tetragonal Al7 Cd1 Ge1 In9 N18 in P-4m2 by ML-r2SCANh -> high-frequency dielectric constant ε∞ 5.44
orthorhombic Bi1 P1 Y1(301) slab in Pnma by ML-DFT-r2SCAN -> E_surf 0.66 J m⁻²
A15 Nb3Au(100) contact on tetragonal Ba3SiO5(001) by ML-r2SCAN+rVV10 with HSE06 band edges (remark: this method failed a lab check) -> n-type Schottky barrier 2.17 eV
crystalline TaHfN2 on amorphous HfSiO4 by ML-DFT-r2SCAN (remark: a learned potential made the glass; this method failed a lab check) -> effective work function of the metal on the dielectric 4.68 eV
β-Tl2TeO3 by ML-r2SCAN+rVV10 -> B0 25.7 GPa
cubic As1 Hf1 Ni1(111) slab in F-43m by ML-DFT-r2SCAN -> OH adsorption energy (r2SCAN) -1.87 eV
rhombohedral C2 O6 Rb1 Sc1(0001) slab in R-3, from the bulk band edges by ML-DFT-HSE06 -> E_vac − E_VBM 5.62 eV
cubic Cu3Au(100) contact on orthorhombic Sb2S3(100) by ML-r2SCAN+rVV10 with HSE06 band edges (remark: this method failed a lab check) -> n-type Schottky barrier 0.64 eV